Machine-learned estimates follow: all values approximate what the named method would give, and none is a calculation or measurement. Some random noise has been added.

For reference, the ML-predicted HSE06 neutral-interstitial binding energy for a complex of one vacancy and two Se on adjoining lattice sites in silicon after capturing interstitial Al is 4.2 eV.
System: the Mo-on-Si substitution immediately neighbouring Mn at a site normally held by Si in silicon (remark: all defects neutral); functional: ML-predicted HSE06; defect-pair binding energy: 1.8 eV.
The ML-predicted HSE06 defect binding energy (pair and separate parts all uncharged, positive means bound) for Na on a host lattice site directly beside a single Pt atom replacing Ge in Ge (Fd-3m) is 1.06 eV.
Turning to a complex of a single C interstitial and the Nb-on-Si substitution at nearest-neighbour separation in SiGe, ordered as zinc blende (the real alloy is random), the ML-predicted HSE06 defect binding energy (pair and separate parts all uncharged, positive means bound) amounts to 2.6 eV.
With exchange and correlation described by ML-predicted HSE06, the incremental interstitial binding energy for the Nb interstitial held at a monovacancy with one Bi substituted in its first shell in Si (remark: all defects neutral) is about 2.7 eV.
The trapping energy (energy released when the neutral cluster binds one more neutral interstitial) obtained with ML-predicted HSE06 for a cluster of one Al substituted next to a vacancy in Si after capturing Hf at an interstitial site is about 3.14 eV.
Going by ML-predicted HSE06, the pair binding energy (neutral charge states, negative if unbound) for one Pt atom in place of a host Si atom in the first coordination shell of the Ca_Ge substitutional defect in SiGe (F-43m) should be about 1.9 eV.
The ML-predicted HSE06 result for the neutral-pair binding energy of the 1NN complex of the Zn_Si substitutional defect with a single In atom replacing Si in Si is 0.8 eV.
